Estimated by a model fitted to DFT

When the orthorhombic Pt2Ge3 (100)/cubic ThP (100) interface is calculated with surrogate r²SCAN+rVV10, the work of separation W_sep is 2.1 J m⁻².

We ran surrogate r²SCAN+rVV10 on Ag (001) bonded to CuAl2-structured Ta2Si (101) (remark: this method has passed no lab check, and failed one on pairs that react) and found that its work of separation W_sep is 2.5 J m⁻².

When the hexagonal YGa2 (10-11)/cubic FeRh (100) interface is calculated with surrogate r²SCAN+rVV10, the work of separation W_sep is 3 J m⁻².

When the hexagonal BeO (11-20)/trigonal CaMg2Bi2 (10-11) interface is calculated with surrogate r²SCAN+rVV10, the work of separation W_sep is 0.4 J m⁻².

We ran surrogate r²SCAN+rVV10 on the W (110) [Im-3m]/trigonal Sm2O2S (0001) interface (remark: this method failed a lab check: work of separation) and found that its work of separation W_sep is 2.1 J m⁻².

We ran surrogate r²SCAN+rVV10 on Sc (0001) bonded to Nb-terminated aluminium diboride-structured NbB2 (0001) (remark: this method has passed no lab check, and failed one on pairs that react) and found that its work of separation W_sep is 4.1 J m⁻².

We ran surrogate r²SCAN+rVV10 on F-43m BN(110) on I-42d AgGaTe2(110) and found that its work of separation W_sep is 0.3 J m⁻².

We ran surrogate r²SCAN+rVV10 on the monoclinic InNbO4 (110)/cubic ZnS (110) interface and found that its work of separation W_sep is 1.1 J m⁻².

We ran surrogate r²SCAN+rVV10 on the monoclinic NbAs2 (10-1)/tetragonal Ir3Si (101) interface and found that its work of separation W_sep is 2.7 J m⁻².

When the hexagonal WC (11-20)/tetragonal BaTe2 (112) interface is calculated with surrogate r²SCAN+rVV10 (remark: this method failed a lab check: work of separation), the work of separation W_sep is 1.8 J m⁻².

We ran surrogate r²SCAN+rVV10 on the hexagonal TiB2 (10-11)/rhombohedral Ga2O3 (0001) interface (remark: this method failed a lab check: work of separation) and found that its work of separation W_sep is 1.8 J m⁻².

We ran surrogate r²SCAN+rVV10 on the rhombohedral KYS2 (10-14)/cubic TiNiSn (100) interface and found that its work of separation W_sep is 1.4 J m⁻².

We ran surrogate r²SCAN+rVV10 on the hexagonal Dy (10-11)/hexagonal NbN (10-10) interface and found that its work of separation W_sep is 3.4 J m⁻².

When the rhombohedral Sb (0001)/rhombohedral KPrO2 (10-14) interface is calculated with surrogate r²SCAN+rVV10 (remark: this method failed a lab check: work of separation), the work of separation W_sep is 0.4 J m⁻².

When the monoclinic ZrSe3 (001)/orthorhombic Ca3Ti2O7 (100) interface is calculated with surrogate r²SCAN+rVV10, the work of separation W_sep is 0.4 J m⁻².

When the hexagonal Na3As (0001)/rhombohedral Ca2PI (0001) interface is calculated with surrogate r²SCAN+rVV10, the work of separation W_sep is 0.2 J m⁻².